These calculated values have been blurred a little, so none is exact

We ran approximate HSE06 hybrid DFT on a nearest-neighbor Cl_O–H_i pair in baddeleyite (zirconium(IV) oxide) (remark: at or just beyond a band edge in HSE06) and found that its ε(2-/-) − Ev is 5.43 eV. We ran approximate HSE06 hybrid DFT on a nearest-neighbor v_S–v_S pair in 2H-moly disulfide (P63/mmc, #194) (remark: v_S–v_S(-3) has its parts in two layers) and found that its ε(3-/-) − Ev is 0.75 eV. When a nearest-neighbor B_C–Ga_Si pair in 4H-carborundum is calculated with approximate HSE06 hybrid DFT, the ε(2-/-) − Ev is 1.97 eV. When a nearest-neighbor Al_Ga–Zn_Ga pair in beta-gallium sesquioxide (C2/m, #12) is calculated with approximate HSE06 hybrid DFT, the ε(-/0) − Ev is 1.19 eV.